{"compound": "rhombohedral Cs₈Sr₆Lu₆SnTe₇O₄₂", "space_group": "R3̄, no. 148", "method": "ML-r²SCAN, quasi-harmonic to first order", "mean linear thermal expansion at 300 K by r2SCAN [10⁻⁶/K]": 8.1}
{"compound": "monoclinic Li₂CdSnSeS₃", "space_group": "Cm, no. 8", "system": "Sb substitutional on Sn (Sb_Sn), in the growth that favours it most", "method": "ML-r²SCAN+rVV10 with HSE06 band edges", "remark": "further charges may be stable", "formation energy with Fermi level in mid gap [eV]": 0.65}
{"compound": "monoclinic Cu₄CaO₅", "space_group": "C2/m, no. 12", "system": "interstitial Cu (Cuᵢ), in the growth that favours it most", "method": "ML-r²SCAN with HSE06 band edges", "remark": "further charges may be stable", "formation energy with Fermi level in mid gap [eV]": 1.98}
{"compound": "Pt(111) on TaC(001) (rock salt structure)", "method": "ML-r²SCAN+rVV10", "remark": "this method failed a lab check", "work of separation [J/m²]": 3.51}
{"compound": "tetragonal Hf₄AuZn", "space_group": "P4/mmm, no. 123", "system": "(111) surface plane", "method": "ML-r²SCAN", "surface energy [J/m²]": 1.94}
{"compound": "monoclinic HgIn₄Te₃", "space_group": "P2₁/m, no. 11", "method": "ML-HSE06", "predicted band gap [eV]": 0.00}
{"compound": "triclinic TiSi₈H₆OF₃", "space_group": "P1̄, no. 2", "method": "ML-r²SCAN+rVV10", "formation energy [eV per atom]": -0.97}
{"compound": "ScIr on CdS(10-10)", "method": "ML-r²SCAN", "interface energy [J/m²]": -0.22}
{"compound": "orthorhombic Y₂Cr₃O₁₂", "space_group": "C222, no. 21", "system": "(111) surface plane, from the bulk band edges", "method": "ML-HSE06", "ionization energy [eV]": 8.72}
{"compound": "iridium monosilicide/zinc oxide (101̄0) contact", "method": "ML-r²SCAN", "interface energy [J/m²]": 1.11}
{"compound": "tetragonal Co₈Zn", "space_group": "I4/mmm, no. 139", "system": "(301) surface plane", "method": "an ML model of the study of adsorption in HSE06+D4 (starting from r²SCAN+rVV10's structures)", "adsorption energy of NH3 by HSE06+D4 [eV]": -0.91}
{"compound": "Ag2ZnSnS4", "space_group": "P-42m", "system": "neutral Sn vacancy, Sn-rich", "method": "ML-r²SCAN", "formation energy [eV]": 4.03}
{"compound": "monoclinic Hf₄ThZrO₁₂", "space_group": "C2/m, no. 12", "system": "(201̄) surface plane, from the bulk band edges", "method": "ML-r²SCAN", "ionization energy [eV]": 7.34}
{"compound": "ReO3-type scandium fluoride (100) with a cubic strontium fluoride (111) overlayer", "method": "ML-r²SCAN+rVV10 with HSE06 band edges", "valence offset (film less substrate) [eV]": 0.86}
{"compound": "CrMoGa8", "space_group": "P-31c", "system": "(11-20) surface", "method": "ML-r²SCAN", "work function [eV]": 4.19}
{"compound": "orthorhombic TbBiSe₃", "space_group": "Pnma, no. 62", "method": "ML-HSE06", "remark": "4f levels left out", "predicted band gap [eV]": 1.77}